Estimates for ideal, clean interfaces

CsCl-type NdZn(110) on top of CsCl-type SmRh(110) by ML-estimated r2SCAN+rVV10 → work of separation 2.3 J/m²
Pm-3m PdCu3(111) on Fm-3m PtIn2(111) by ML-estimated r2SCAN+rVV10 → work of separation 2.3 J/m²
cubic silver bromide (111) on top of rhombohedral RbDyO2(0001) by ML-estimated r2SCAN+rVV10 → work of separation 0.5 J/m²
film of CuZn(110) on hafnium oxide (001) (baddeleyite structure) by ML-estimated r2SCAN+rVV10 (remark: this method failed a lab check: a work of adhesion's change between two substrates) → work of separation 0.9 J/m²